| formula | functional | remark | result |
|---|---|---|---|
| interface of Cd0.5Mg0.5Te with Hg0.125Cd0.875Te on CdTe(001) | ML-HSE06+SOC | this method failed a lab check | Ec(second layer) - Ec(first layer) -0.65 eV |
| AgMg(110)/PbF2(111) interface | ML-r²SCAN+rVV10 with HSE06 band edges | - | φBn 1.59 eV |